Approximate values: calculated results with some random noise added.

With exchange and correlation described by approximate r2SCAN meta-GGA, the complex binding energy (N_C⁺ + V_C⁺ ⇌ (N_C–V_C)²⁺, > 0 is attractive) for a nitrogen dopant on a carbon site complexed with a carbon-site vacancy (N_C–V_C) in 3C-SiC (No. 216) is -0.62 eV.
The complex binding energy (Hf_Si⁰ + H_i⁻ ⇌ (Hf_Si–H_i)⁻, > 0 is attractive) for a hafnium dopant on a silicon site complexed with hydrogen at an interstitial site (Hf_Si–H_i) in α-quartz SiO2, according to approximate r2SCAN meta-GGA, is 1.1 eV.
[approximate PBE0] The complex binding energy (Na_Ca⁻ + Na_Ca⁻ ⇌ (Na_Ca–Na_Ca)²⁻, > 0 is attractive) for Na on Ca's site next to Na on Ca's site in CaF2 (Fm-3m) is -0.70 eV.
The value we adopt for the approximate HSE06 hybrid DFT complex binding energy (p-type limit, EF = Ev, > 0 is attractive) of a sulfur dopant on a nitrogen site complexed with a silicon dopant on a gallium site (S_N–Si_Ga) in GaN is -0.88 eV.
We consider a carbon dopant on an oxygen site complexed with a niobium dopant on a zirconium site (C_O–Nb_Zr) in monoclinic ZrO2 (No. 14), for which the approximate PBE0 complex binding energy (C_O²⁺ + Nb_Zr⁺ ⇌ (C_O–Nb_Zr)³⁺, > 0 is attractive) is 0.6 eV.
